Estimates for ideal, clean interfaces

{"compound": "P63/mcm Hf5Si3(0001) on Fd-3m Si(111)", "method": "surrogate r2SCAN+rVV10", "remark": "this method failed a lab check: work of separation", "W_sep [J/m²]": 3.42}
{"compound": "Co(0001) on Li-ended LiAlO2(101) (γ-LiAlO2 structure)", "method": "surrogate r2SCAN+rVV10", "remark": "this method failed a lab check: a work of adhesion's change between two substrates", "W_sep [J/m²]": 0.84}